Q: What does ML-r²SCAN, quasi-harmonic to first order give for In9Ga2W6N21 (P6_3/mcm)?
A: The r2SCAN-calculated average linear thermal expansivity at room temperature is 5.8 ppm/K.

Task: estimate the ML-r²SCAN, quasi-harmonic to first order result for TaW2Ni (P4/nmm).
Answer: r2SCAN-calculated average linear thermal expansivity at room temperature 5.9 ppm/K

Q: What does ML-r²SCAN, quasi-harmonic to first order give for Mn2BRu4S2 (Imm2)?
A: The r2SCAN-calculated average linear thermal expansivity at room temperature is 8.5 ppm/K.

Task: estimate the ML-r²SCAN, quasi-harmonic to first order result for Cu2Sb3 (P2).
Answer: r2SCAN-calculated average linear thermal expansivity at room temperature 15.1 ppm/K